At the ML-r²SCAN level, NdMg2Cu5Te6 (P2_1/m) shows a vibrational free energy (100 K) of 15 meV/atom.

According to ML-r²SCAN+rVV10, Ag(111) on YF3(010) (β-YF3 structure) (remark: this method failed a lab check) has a contact angle of 135 degrees.

According to ML-r²SCAN, Y2MnAlZnFe (P-1) has a log moment slope with log volume of 0.7.

At the ML-r²SCAN+rVV10 and r²SCAN level, CdIn2GeAs4 (I-42m) shows a largest longitudinal g of 5 mV m/N.

According to ML-r²SCAN, Rh4InSi3 (Pm) has a cohesive energy with spin-orbit coupling of 5.4 eV/atom.

At the ML-r²SCAN level, LaWMnGe2 (I-4m2) shows a states at the Fermi level of 0.53 per eV per atom.

At the ML-r²SCAN level, V_Co^0 in MnCo6 (Cmcm) (μ_Co at the Co-rich limit) shows a unrelaxed formation energy of 1.8 eV.

According to ML-r²SCAN+rVV10 with HSE06 band edges, F-43m InAs(111)A on 6H SiC(10-10) has a conduction offset (film less substrate) of -1.6 eV.